Estimated by a model fitted to DFT

## monoclinic HfO2 (P21/c), Se replacing an O atom beside a Lu_Hf substitution
surrogate HSE06 results
binding energy (positive if they attract) (Lu_Hf(-1) + Se_O(+4) → Lu_Hf–Se_O(+3)): 1.29 eV